Surrogate-model predictions

Crystal	Method	Remark	Work of separation [J/m²]
Nb$_{5}$Se$_{4}$(100) with a V$_{5}$Si$_{3}$(100) overlayer	ML-estimated r2SCAN+rVV10	-	1.9
ZnSnAs$_{2}$(101) with a Zr$_{3}$Al$_{3}$C$_{5}$(0001) overlayer	ML-estimated r2SCAN+rVV10	this method failed a lab check: work of separation	1.6
Sn(101) with a fcc Co(100) overlayer	ML-estimated r2SCAN+rVV10	-	2.9
InP(100) with a LaSe(100) overlayer	ML-estimated r2SCAN+rVV10	this method failed a lab check: work of separation	1.5